Estimates for ideal, clean interfaces

Ba(110) on LaScO3(010) (orthorhombic perovskite structure) was studied in surrogate r²SCAN+rVV10 (remark: this method failed a lab check: a work of adhesion's change between two substrates), where its reversible work per unit area to separate the interface into two free surfaces equals 1.27 J m-2.